compound; space group; system; theory; formation energy [eV]
SnMgCuAgTe4; I-4, no. 82; neutral Cu vacancy (V_Cu), Cu-rich growth conditions; ML-r2SCAN+rVV10; 0.35
Hf5C3N2; R-3m, no. 166; neutral N vacancy (V_N), N-rich growth conditions; ML-DFT (r2SCAN); 3.63
Ge6As2P6Se3; P31m, no. 157; neutral Se vacancy (V_Se), Se-rich growth conditions; ML-DFT (r2SCAN); 1.58
Al4HO4; Cmc2_1, no. 36; neutral H vacancy (V_H), H-rich growth conditions; ML-DFT (r2SCAN); 1.84
Pt2LiH7; I4/mmm, no. 139; neutral H vacancy (V_H), H-rich growth conditions; ML-DFT (r2SCAN); 0.22
RbYS2; Cc, no. 9; neutral S vacancy (V_S), S-rich growth conditions; ML-r2SCAN+rVV10; 5.13
SrGe4O9; P321, no. 150; neutral O vacancy (V_O), O-rich growth conditions; ML-DFT (r2SCAN); 3.45
CaClAs; I41md; neutral Ca vacancy, Ca-rich; ML-DFT (r2SCAN); 4.51